Estimated by a model fitted to DFT

F replacing a Si atom paired with substitutional O on the C sublattice in 3C-SiC was studied in ML-HSE06 (remark: shallow levels aren't counted), where its transition level for +2/+1 relative to the VBM equals 0.4 eV. N on Ge's site next to Pd on Ge's site in germanium was studied in estimated HSE06 (remark: shallow levels aren't counted), where its +1/0 level, VBM-referenced equals 0.13 eV. Within ML-HSE06, the Ge_Al-Ni_Al complex in wurtzite AlN (remark: shallow levels aren't counted) is found to have a E(0/-1) − E_VBM of 4.5 eV. Within ML-predicted HSE06, a Cl_N substitution next to a Fe atom at an interstitial site in orthorhombic Si2N2O (remark: shallow levels aren't counted) is found to have a ε(0/-2) referenced to the valence band edge of 5.69 eV. Within surrogate HSE06, a complex of substitutional tantalum on the boron sublattice and titanium in place of one boron atom in cubic BN (remark: shallow levels aren't counted) is found to have a transition level above valence band (+1/0) of 4.02 eV. F replacing a Te atom next to F on the Te site in zinc-blende CdTe was studied in surrogate HSE06 (remark: shallow levels aren't counted), where its E(+2/0) − E_VBM equals 1.15 eV. Within estimated HSE06, the Zn interstitial directly beside a single P atom replacing O in wurtzite ZnO (remark: shallow levels aren't counted) is found to have a +2/+1 charge-state transition energy above the VBM of 0.45 eV. Al at a site normally held by Zr and one Fe atom in place of a host Zr atom side by side in monoclinic ZrO2 was studied in ML-predicted HSE06 (remark: shallow levels aren't counted), where its -1/-2 level relative to the VBM equals 1.59 eV. Na at a site normally held by Hf and N substituting for O side by side in monoclinic HfO2 (P21/c) was studied in estimated HSE06 (remark: shallow levels aren't counted), where its -1/-2 thermodynamic level (from VBM) equals 2.71 eV. Calcium replacing a hafnium atom paired with a tungsten atom occupying a hafnium site in HfZrO4 (Pc) (an ordered alloy) was studied in surrogate HSE06 (remark: shallow levels aren't counted), where its -3/-5 level, VBM-referenced equals 5.26 eV. Within ML-predicted HSE06, an interstitial F atom next to an interstitial K atom in α-quartz SiO2 (remark: shallow levels aren't counted) is found to have a ε(0/-2) above the valence band maximum of 7.41 eV. Within ML-HSE06, a Cu atom at an interstitial site beside Bi substituting for Si in c-Si (remark: shallow levels aren't counted) is found to have a ε(+1/0) above the valence band maximum of 0.81 eV. An oxygen atom occupying a nitrogen site beside gallium on the nitrogen site in wurtzite GaN (P63mc) was studied in ML-predicted HSE06 (remark: shallow levels aren't counted), where its thermodynamic charge transition level (0/-1) from the valence band equals 2.55 eV. Substitutional W on the Ga site in the first coordination shell of one O atom in place of a host As atom in zinc-blende GaAs was studied in surrogate HSE06 (remark: shallow levels aren't counted), where its 0/-1 level relative to the VBM equals 1.3 eV. Within ML-HSE06, Ag at a site normally held by In in the first coordination shell of substitutional B on the In site in zinc-blende InP (F-43m) (remark: shallow levels aren't counted) is found to have a -1/-2 ionization level above the VBM of 0.62 eV. Al on Sn's site next to interstitial Li in litharge-type SnO was studied in surrogate HSE06 (remark: shallow levels aren't counted), where its ε(+1/0) − E_V equals 0.03 eV. Within estimated HSE06, a vacancy left by a missing In atom paired with the O_i defect at nearest-neighbour distance in InGaZnO4 (P2/m) (an ordered alloy) (remark: shallow levels aren't counted) is found to have a transition level above valence band (+2/+1) of 0.43 eV. Within ML-HSE06, Li at a Sc site paired with interstitial Cl in bixbyite Sc2O3 (remark: shallow levels aren't counted) is found to have a (+1/0) level measured from the valence band maximum of 1.04 eV. Within surrogate HSE06, the Hf_Y-Sn_Y complex in bixbyite Y2O3 (remark: shallow levels aren't counted) is found to have a transition level above valence band (0/-1) of 5.08 eV. Within ML-predicted HSE06, a nearest-neighbor pair of carbon at a sulfur site and bromine replacing a sulfur atom in bulk 2H-MoS2 (remark: shallow levels aren't counted) is found to have a +1/0 level, VBM-referenced of 0.2 eV. Within surrogate HSE06, substitutional P on the N site directly beside La occupying one Si site in β-Si3N4 (remark: shallow levels aren't counted) is found to have a transition level above valence band (0/-1) of 2.27 eV. A complex of C substituting for As and a Cr_i interstitial in zinc-blende AlAs (F-43m) was studied in ML-predicted HSE06 (remark: shallow levels aren't counted), where its energy of the +1/0 transition above the valence band top equals 0.8 eV. A F substitutional on O paired with interstitial vanadium in tetragonal strontium titanium oxide was studied in ML-estimated hybrid DFT (HSE06) (remark: shallow levels aren't counted), where its (2+/+) level relative to the valence band maximum equals 2.97 eV. Mg on the W site beside As in place of one W atom in bulk 2H-WSe2 was studied in ML-estimated HSE06 (remark: shallow levels aren't counted), where its position of the -1/-2 level above the VBM equals 0.74 eV.